Learned estimates of DFT results for known or invented materials (not simulated directly)

## (111)-oriented Y3Mg2Ru surface (space group Cmmm)
ML-DFT (r2SCAN) results
E_surf: 1.07 J m-2